| Formula | Method | Remark | Work of separation [J/m²] |
|---|---|---|---|
| Tl(0001) on NaTaO3(120) (orthorhombic perovskite structure) | ML-r2SCAN+rVV10 | this method failed a lab check | 0.31 |
| Ni2B (101)/Zn (0001) interface | ML-r2SCAN+rVV10 | this method failed a lab check | 2.95 |
| VB (111)/CuAu (101) interface | ML-r2SCAN+rVV10 | this method failed a lab check | 3.16 |
| WO3 (−101)/W (110) interface | ML-r2SCAN+rVV10 | this method failed a lab check | 1.60 |